At the ML model of a dielectric-dependent hybrid + spin-orbit coupling level, the PbHfO$_3$–KNbO$_3$ heterointerface (substrate: BaSnO$_3$(001)) (remark: this method failed a lab check) shows a valence-band offset (PbHfO$_3$ minus KNbO$_3$) of 0.47 eV.

According to an ML model of a dielectric-dependent hybrid + spin-orbit coupling, the Ba$_x$Sr$_{1-x}$HfO$_3$ (x = 0.5)–Y$_x$Bi$_{1-x}$ScO$_3$ (x = 0.5) heterointerface (substrate: K$_{0.5}$Ag$_{0.5}$NbO$_3$(001)) (remark: this method failed a lab check) has a valence-band offset (Ba$_{0.5}$Sr$_{0.5}$HfO$_3$ minus Y$_{0.5}$Bi$_{0.5}$ScO$_3$) of -1.43 eV.

At the ML model of a dielectric-dependent hybrid + spin-orbit coupling level, the SrZr$_x$Hf$_{1-x}$O$_3$ (x = 0.25)–PbHf$_x$Ti$_{1-x}$O$_3$ (x = 0.25) heterointerface (substrate: CaSn$_{0.25}$Ti$_{0.75}$O$_3$(001)) (remark: this method failed a lab check) shows a valence-band offset (SrZr$_{0.25}$Hf$_{0.75}$O$_3$ minus PbHf$_{0.25}$Ti$_{0.75}$O$_3$) of -1.59 eV.

According to an ML model of a dielectric-dependent hybrid + spin-orbit coupling, β-Al1.5Ga0.5O3/β-Al1.5In0.5O3 on β-Al1.25Ga0.75O3(−201) (remark: this method failed a lab check) has a valence-band offset (β-Al$_{1.5}$Ga$_{0.5}$O$_3$ minus β-Al$_{1.5}$In$_{0.5}$O$_3$) of -0.43 eV.

At the ML model of a dielectric-dependent hybrid + spin-orbit coupling level, β-Al0.5In0.25Ga1.25O3/β-AlIn0.25Ga0.75O3 on β-Al1.5Ga0.5O3(−201) (remark: this method failed a lab check) shows a valence-band offset (β-Al$_{0.5}$In$_{0.25}$Ga$_{1.25}$O$_3$ minus β-AlIn$_{0.25}$Ga$_{0.75}$O$_3$) of 0.21 eV.

At the ML model of a dielectric-dependent hybrid + spin-orbit coupling level, Sr0.5Pb0.5TiO3/LaAl0.75Sc0.25O3 on SrTiO3(001) (remark: this method failed a lab check) shows a valence-band offset (Sr$_{0.5}$Pb$_{0.5}$TiO$_3$ minus LaAl$_{0.75}$Sc$_{0.25}$O$_3$) of 1.15 eV.

At the ML model of a dielectric-dependent hybrid + spin-orbit coupling level, the PbSnO$_3$–BaTiO$_3$ heterointerface (substrate: Ba$_{0.5}$Ca$_{0.5}$SnO$_3$(001)) (remark: this method failed a lab check) shows a valence-band offset (PbSnO$_3$ minus BaTiO$_3$) of 0.23 eV.

At the ML model of a dielectric-dependent hybrid + spin-orbit coupling level, the NaNbO$_3$–K$_x$Ag$_{1-x}$TaO$_3$ (x = 0.5) heterointerface (substrate: PbSnO$_3$(001)) (remark: this method failed a lab check) shows a valence-band offset (NaNbO$_3$ minus K$_{0.5}$Ag$_{0.5}$TaO$_3$) of 0.05 eV.

According to an ML model of a dielectric-dependent hybrid + spin-orbit coupling, the NaNbO$_3$–Ca$_{0.5}$Pb$_{0.5}$Hf$_{0.25}$Ge$_{0.75}$O$_3$ heterointerface (substrate: LaScO$_3$(001)) (remark: this method failed a lab check) has a valence-band offset (NaNbO$_3$ minus Ca$_{0.5}$Pb$_{0.5}$Hf$_{0.25}$Ge$_{0.75}$O$_3$) of -0.73 eV.

According to an ML model of a dielectric-dependent hybrid + spin-orbit coupling, the KNbO$_3$–LaSc$_x$Lu$_{1-x}$O$_3$ (x = 0.75) heterointerface (substrate: KTa$_{0.5}$Nb$_{0.5}$O$_3$(001)) (remark: this method failed a lab check) has a valence-band offset (KNbO$_3$ minus LaSc$_{0.75}$Lu$_{0.25}$O$_3$) of -0.22 eV.

According to an ML model of a dielectric-dependent hybrid + spin-orbit coupling, the PbZr$_x$Ti$_{1-x}$O$_3$ (x = 0.25)–K$_x$Na$_{1-x}$NbO$_3$ (x = 0.5) heterointerface (substrate: NdScO$_3$(001)) (remark: this method failed a lab check) has a valence-band offset (PbZr$_{0.25}$Ti$_{0.75}$O$_3$ minus K$_{0.5}$Na$_{0.5}$NbO$_3$) of 0.78 eV.

At the ML model of a dielectric-dependent hybrid + spin-orbit coupling level, the PbTiO$_3$–Ca$_x$Pb$_{1-x}$ZrO$_3$ (x = 0.5) heterointerface (substrate: SrTiO$_3$(001)) (remark: this method failed a lab check) shows a valence-band offset (PbTiO$_3$ minus Ca$_{0.5}$Pb$_{0.5}$ZrO$_3$) of -0.07 eV.

According to an ML model of a dielectric-dependent hybrid + spin-orbit coupling, the β-Al$_x$In$_{1-x}$GaO$_3$ (x = 0.75)–β-(Al$_x$Ga$_{1-x}$)$_2$O$_3$ (x = 0.25) heterointerface (substrate: β-Al$_{1.5}$In$_{0.25}$Ga$_{0.25}$O$_3$(010)) (remark: this method failed a lab check) has a valence-band offset (β-Al$_{0.75}$In$_{0.25}$GaO$_3$ minus β-Al$_{0.5}$Ga$_{1.5}$O$_3$) of -0.02 eV.

According to an ML model of a dielectric-dependent hybrid + spin-orbit coupling, the KTaO$_3$–PbSnO$_3$ heterointerface (substrate: SrHfO$_3$(001)) (remark: this method failed a lab check) has a valence-band offset (KTaO$_3$ minus PbSnO$_3$) of -0.38 eV.

According to an ML model of a dielectric-dependent hybrid + spin-orbit coupling, the BaHf$_x$Ti$_{1-x}$O$_3$ (x = 0.25)–SrHfO$_3$ heterointerface (substrate: PbZr$_{0.75}$Sn$_{0.25}$O$_3$(001)) (remark: this method failed a lab check) has a valence-band offset (BaHf$_{0.25}$Ti$_{0.75}$O$_3$ minus SrHfO$_3$) of 0.70 eV.

According to an ML model of a dielectric-dependent hybrid + spin-orbit coupling, the β-Al$_{0.75}$In$_{0.5}$Ga$_{0.75}$O$_3$–β-AlGaO$_3$ heterointerface (substrate: β-Al$_{1.25}$In$_{0.25}$Ga$_{0.5}$O$_3$(010)) (remark: this method failed a lab check) has a valence-band offset (β-Al$_{0.75}$In$_{0.5}$Ga$_{0.75}$O$_3$ minus β-AlGaO$_3$) of 0.10 eV.

At the ML model of a dielectric-dependent hybrid + spin-orbit coupling level, the PbSn$_x$Ti$_{1-x}$O$_3$ (x = 0.5)–SrTiO$_3$ heterointerface (substrate: La$_{0.5}$Y$_{0.5}$ScO$_3$(001)) (remark: this method failed a lab check) shows a valence-band offset (PbSn$_{0.5}$Ti$_{0.5}$O$_3$ minus SrTiO$_3$) of 0.46 eV.

According to an ML model of a dielectric-dependent hybrid + spin-orbit coupling, the SrHf$_x$Ti$_{1-x}$O$_3$ (x = 0.5)–KNbO$_3$ heterointerface (substrate: Sr$_{0.5}$Ca$_{0.5}$ZrO$_3$(001)) (remark: this method failed a lab check) has a valence-band offset (SrHf$_{0.5}$Ti$_{0.5}$O$_3$ minus KNbO$_3$) of -0.39 eV.

At the ML model of a dielectric-dependent hybrid + spin-orbit coupling level, the La$_x$Bi$_{1-x}$InO$_3$ (x = 0.5)–Sr$_x$Pb$_{1-x}$TiO$_3$ (x = 0.5) heterointerface (substrate: NdScO$_3$(001)) (remark: this method failed a lab check) shows a valence-band offset (La$_{0.5}$Bi$_{0.5}$InO$_3$ minus Sr$_{0.5}$Pb$_{0.5}$TiO$_3$) of -0.24 eV.

According to an ML model of a dielectric-dependent hybrid + spin-orbit coupling, the β-Al$_{0.25}$In$_{0.5}$Ga$_{1.25}$O$_3$–β-(Al$_x$In$_{1-x}$)$_2$O$_3$ (x = 0.75) heterointerface (substrate: β-La$_2$O$_3$(010)) (remark: this method failed a lab check) has a valence-band offset (β-Al$_{0.25}$In$_{0.5}$Ga$_{1.25}$O$_3$ minus β-Al$_{1.5}$In$_{0.5}$O$_3$) of 0.41 eV.

At the ML model of a dielectric-dependent hybrid + spin-orbit coupling level, the β-Al$_{1.5}$In$_{0.25}$Ga$_{0.25}$O$_3$–β-Al$_{0.75}$In$_{0.5}$Ga$_{0.75}$O$_3$ heterointerface (substrate: β-Al$_{0.25}$In$_{0.5}$Ga$_{1.25}$O$_3$(001)) (remark: this method failed a lab check) shows a valence-band offset (β-Al$_{1.5}$In$_{0.25}$Ga$_{0.25}$O$_3$ minus β-Al$_{0.75}$In$_{0.5}$Ga$_{0.75}$O$_3$) of -0.29 eV.

According to an ML model of a dielectric-dependent hybrid + spin-orbit coupling, the β-(Al$_x$Ga$_{1-x}$)$_2$O$_3$ (x = 0.375)–β-Al$_{1.25}$In$_{0.25}$Ga$_{0.5}$O$_3$ heterointerface (substrate: β-Al$_{0.25}$In$_{0.25}$Ga$_{1.5}$O$_3$(010)) (remark: this method failed a lab check) has a valence-band offset (β-Al$_{0.75}$Ga$_{1.25}$O$_3$ minus β-Al$_{1.25}$In$_{0.25}$Ga$_{0.5}$O$_3$) of 0.17 eV.

According to an ML model of a dielectric-dependent hybrid + spin-orbit coupling, the β-(Al$_x$Ga$_{1-x}$)$_2$O$_3$ (x = 0.25)–β-(Al$_x$Ga$_{1-x}$)$_2$O$_3$ (x = 0.625) heterointerface (substrate: β-Al$_{1.5}$In$_{0.25}$Ga$_{0.25}$O$_3$(010)) (remark: this method failed a lab check) has a valence-band offset (β-Al$_{0.5}$Ga$_{1.5}$O$_3$ minus β-Al$_{1.25}$Ga$_{0.75}$O$_3$) of 0.15 eV.

At the ML model of a dielectric-dependent hybrid + spin-orbit coupling level, the LaGa$_x$Sc$_{1-x}$O$_3$ (x = 0.25)–KTaO$_3$ heterointerface (substrate: SrZrO$_3$(001)) (remark: this method failed a lab check) shows a valence-band offset (LaGa$_{0.25}$Sc$_{0.75}$O$_3$ minus KTaO$_3$) of -0.13 eV.